Estimates, from a fitted model

For each compound: ML-estimated volume per atom [Å³]; ML-estimated incompressibility [GPa]; ML-estimated heat of formation [eV/at.]; ML-estimated Debye temperature Θ_D [kelvin]
INa3S: 27.6, 23, -1.33, 243
MoAg4: 16.87, 120, 0.27, 235
Cu2Rb2Si4H4O13: 12.78, 47, -2.17, 383
Pr3Ge2O8Cl: 15.14, 110, -2.99, 377
Zr2Rb5I13: 43.2, 11, -1.42, 110
Yb3Ta4H10: 10.57, 110, -0.46, 311
AgH3Si3O2F: 14.28, 23, -1.11, 278
Cs2Sb4HgSe8: 31.6, 21, -0.52, 138